Properties predicted by machine learning for known or invented materials (not first-principles results):

[ML-r2SCAN+rVV10] a-(Ta2O5)0.716(B2O3)0.119(CaO)0.165 (remark: a learned potential made the glass): modulus of elasticity = 84 GPa
[ML-DFT-r2SCAN] amorphous Fe36Co33Ta17W14 (remark: a learned potential made the glass; the modulus is about 15% above a fully relaxed glass's): modulus of elasticity = 168 GPa
[ML-r2SCAN+rVV10] a-Zn6As15Te79 (remark: a learned potential made the glass): modulus of elasticity = 19.9 GPa
[ML-r2SCAN+rVV10] amorphous W67Zn33 oxide (remark: a learned potential made the glass): modulus of elasticity = 42.8 GPa
[ML-r2SCAN+rVV10] a-Hf26La16Se31S27 (remark: a learned potential made the glass): modulus of elasticity = 63 GPa
[ML-r2SCAN+rVV10] amorphous Ga36Ge20Se44 (remark: a learned potential made the glass): modulus of elasticity = 51.3 GPa
[ML-r2SCAN+rVV10] a-Si0.89Ga0.11O0.598N0.898 (remark: a learned potential made the glass): modulus of elasticity = 178 GPa
[ML-r2SCAN+rVV10] a-Al12B53N35 (1.833 g/cc) (remark: a learned potential made the glass): modulus of elasticity = 138 GPa
[ML-r2SCAN+rVV10] a-(Al2O3)0.516(SrO)0.387(Ta2O5)0.097 (remark: a learned potential made the glass): modulus of elasticity = 97 GPa
[ML-r2SCAN+rVV10] amorphous Sn65Hf18S17 oxide (remark: a learned potential made the glass): modulus of elasticity = 107 GPa
[ML-r2SCAN+rVV10] a-(TiO2)0.74(Al2O3)0.105(SiO2)0.155 (remark: a learned potential made the glass): modulus of elasticity = 116 GPa
[ML-r2SCAN+rVV10] amorphous La71Ni29 oxide (remark: a learned potential made the glass): modulus of elasticity = 79 GPa
[ML-r2SCAN+rVV10] a-(TiO2)0.765(Y2O3)0.235 (remark: a learned potential made the glass): modulus of elasticity = 121 GPa
[ML-r2SCAN+rVV10] a-Sr34P47H19 (2.183 g/cc) (remark: a learned potential made the glass): modulus of elasticity = 49.5 GPa
[ML-r2SCAN+rVV10] amorphous Hf50Si41Zr9 oxynitride with 46% N (remark: a learned potential made the glass): modulus of elasticity = 150 GPa
[ML-r2SCAN+rVV10] a-(Ta2O5)0.282(ZrO2)0.41(HfO2)0.192(SiO2)0.115 (remark: a learned potential made the glass): modulus of elasticity = 107 GPa